| formula | space group | theory | solar absorptance at zero transmittance [%] |
|---|---|---|---|
| SrMg2Sn2 | P4/nmm | ML-r2SCAN | 48.4 |
| Hf-Rh-Ir-Zn compound HfRhIrZn | F-43m | ML-r2SCAN | 42.9 |
| strontium calcium nickel antimonide (Sr2CaNi4Sb3) | P-4m2 | ML-r2SCAN | 50.2 |
| Dy3Er2S6 | C2/m | ML-r2SCAN | 44.7 |
| Mg-Zn-Ni-Pd compound Mg16ZnNi3Pd12 | R-3m | ML-r2SCAN | 26.7 |
| barium gallium carbide (BaGa10C) | P-3m1 | ML-r2SCAN | 32.0 |
| GaSrSiO6 | P312 | ML-r2SCAN | 82.9 |
| scandium silicide (Sc8Si) | I4/mmm | ML-r2SCAN | 42.9 |
| ScMn6Ga6 | P212121 | ML-r2SCAN | 42.4 |
| Ca3In2Au4Ga2 | P-3m1 | ML-r2SCAN | 35.1 |
| Au4BaSbN2 | P4/mmm | ML-r2SCAN | 55.5 |
| Mg-Sn-Pt-Au compound Mg10Sn6Pt2Au | Pm | ML-r2SCAN | 38.8 |
| hafnium lithium antimonide (HfLiSb2) | I4/mmm | ML-r²SCAN+rVV10 | 48.2 |
| Ca-Ni-Cu compound Ca2Ni3Cu4 | Fmmm | ML-r2SCAN | 36.6 |
| LaTe2Pt2Au5 | P4/nmm | ML-r²SCAN+rVV10 | 46.9 |
| Ba2In6SnSbOs | P2/m | ML-r2SCAN | 42.7 |
| iron ruthenium phosphide (FeRu4P4) | P4/mmm | ML-r2SCAN | 47.4 |
| Ta-Nb-Au compound TaNb6Au2 | C2/m | ML-r2SCAN | 32.5 |
| La-Ni-Bi compound La2NiBi4 | P-4m2 | ML-r²SCAN+rVV10 | 43.2 |
| Y-Al-Co compound Y3AlCo | I-42m | ML-r2SCAN | 42.9 |
| Al-Zn-Ga-Au compound Al6Zn5Ga3Au | P6mm | ML-r2SCAN | 18.2 |
| Sc-Co-Pt compound Sc2CoPt3 | R-3m | ML-r2SCAN | 37.9 |
| BiGd2TeO8 | Cmmm | ML-r2SCAN | 75.3 |
| LaPt2Ru2 | I4/mmm | ML-r2SCAN | 36.8 |
| manganese calcium niobium oxide (Mn2CaNbO8) | Cmmm | ML-r²SCAN+U | 75.2 |
| LaYSc2S4 | P2/m | ML-r2SCAN | 29.3 |
| Mn4Pd15Bi | P4/mmm | ML-r2SCAN | 36.8 |
| Y-Mg-Zn-Co compound YMgZn2Co2 | R-3m | ML-r2SCAN | 39.4 |
| HfZrSbN | P-3m1 | ML-r2SCAN | 43.0 |
| Mg-Pd-Al compound Mg2PdAl3 | P63/mmc | ML-r2SCAN | 30.8 |
| ScSiSe | Pnma | ML-r2SCAN | 55.3 |
| Ca-In-Al compound Ca3In3Al8 | C2/m | ML-r2SCAN | 31.1 |